# Estimates from a network trained on simulations for possibly hypothetical materials (not first-principles results)

ML-r²SCAN, quasi-harmonic to first order predicts that Ba<sub>5</sub>As (#12) has a mean linear thermal expansion at 300 K by r2SCAN of 20.2 10⁻⁶/K.

ML-r²SCAN, quasi-harmonic to first order predicts that CdZnSe<sub>2</sub> (#122) has a mean linear thermal expansion at 300 K by r2SCAN of 6.3 10⁻⁶/K.

ML-r²SCAN+rVV10 predicts that MgCd7Te8 (F-43m) has a mean linear thermal expansion at 300 K of 4.8 ppm/K.

ML-DFT (r2SCAN) gives SrCa<sub>2</sub>As<sub>2</sub> (#206) a mean linear thermal expansion at 300 K of 11.5 ppm/K.

ML-r²SCAN, quasi-harmonic to first order gives C20H28N2O10 (R3) a mean linear thermal expansion at 300 K by r2SCAN of 22.8 10⁻⁶/K.

ML-DFT (r2SCAN) predicts that Ba9Y4Cu6Ge2Pd8 (R-3m) has a mean linear thermal expansion at 300 K of 15.7 ppm/K.

ML-DFT (r2SCAN) gives Sn<sub>2</sub>HgIr<sub>2</sub> (#59) a mean linear thermal expansion at 300 K of 11.0 ppm/K.

ML-DFT (r2SCAN) gives SrCaNbTlO<sub>6</sub> (#42) a mean linear thermal expansion at 300 K of 10.1 ppm/K.